According to ML-r2SCAN+rVV10, amorphous Sb41Ca30La19Al10 oxynitride with 37% N (remark: a learned potential made the glass) has an E of 71 GPa.
According to ML-HSE06 hybrid DFT, Sr24Sn7O36(TiO4) in I-4m2 has a predicted bandgap energy of 4.00 eV.
At the ML-HSE06 hybrid DFT level, Mg on Ga's site in Ag2InGaTe4 in I-4 (remark: further charges may be stable) shows a (0/-) defect level above the top of the valence band of 0.04 eV.
At the ML-r2SCAN+rVV10 with HSE06 band edges level, In(101) on Pb-ended PbTiO3(100) (tetragonal perovskite structure) shows a Schottky barrier Φn of 1.08 eV.